Learned estimates of DFT results for known or invented materials

ML-r2SCAN+U run on OsTiO4 (P4/nbm) finished: ΔEf = -2.1 eV per atom